Predictions of a model fitted to DFT for materials that may not exist (not calculations).

Co2O9Ra3Ru [#8], at 300 K
functional: ML-r2SCAN+U
Cv-weighted anharmonic phonon linewidth as % of frequency: 1.7